Machine-learning estimates for known or invented materials (not calculations):

ML-HSE06 run on GaVO4 (gallium orthovanadate) in Cmcm, Bi substitutional on O (Bi(O)) (remark: further charges may be stable) finished: trap level Et − Ev (0/1-) = 3.6 eV
ML-HSE06 run on Ba3ZnNb2O9 (barium zinc niobium oxide) in P-3m1, H interstitial (H(i)) (remark: further charges may be stable) finished: trap level Et − Ev (0/1-) = 4.1 eV
ML-DD-RSH-CAM run on dysprosium magnesium sulfide (Dy2MgS4) in Pnma, Mg-on-S antisite (MgS) (remark: further charges may be stable; 4f levels left out) finished: trap level Et − Ev (0/1-) = 4.0 eV
ML-r²SCAN with HSE06 band edges run on ordered Ga0.5Al0.5F3 in R-3, S substitutional on F (SF) (remark: further charges may be stable) finished: trap level Et − Ev (0/1-) = 6.1 eV
ML-HSE06 run on ZnGa2O4 (zinc gallium oxide) in Fd-3m, O interstitial (O(i)) (remark: further charges may be stable) finished: trap level Et − Ev (0/1-) = 3.6 eV
ML-DD-RSH-CAM run on Ag6GeMg3S12Sn2 in I-4, Ag-on-Mg antisite (AgMg) (remark: further charges may be stable) finished: trap level Et − Ev (0/1-) = 0.8 eV
ML-HSE06 run on Ag2CdGeS4 in Pmn21, N on S's site (remark: further charges may be stable) finished: trap level Et − Ev (0/1-) = 0.7 eV
ML-r²SCAN with HSE06 band edges run on barium hafnium telluride (BaHfTe3) in Pnma, Hf interstitial (Hf(i)) (remark: further charges may be stable) finished: trap level Et − Ev (0/1-) = 0.8 eV
ML-HSE06 run on lanthanum tin sulfide (La2SnS5) in Pbam, O substitutional on Sn (OSn) (remark: further charges may be stable) finished: trap level Et − Ev (0/1-) = 0.4 eV
ML-r²SCAN with HSE06 band edges run on ordered Ga0.75Al0.25N in Pm, Si substitutional on N (SiN) (remark: further charges may be stable) finished: trap level Et − Ev (0/1-) = 2.2 eV
ML-r²SCAN+rVV10 with HSE06 band edges run on sodium silver tantalum selenide (NaAg2TaSe4) in Ama2, W substitutional on Ta (WTa) (remark: further charges may be stable) finished: trap level Et − Ev (0/1-) = 2.1 eV
ML-HSE06 run on Ac4AsLi12P7 in P-6c2, Si substitutional on P (SiP) (remark: further charges may be stable) finished: trap level Et − Ev (0/1-) = 0.4 eV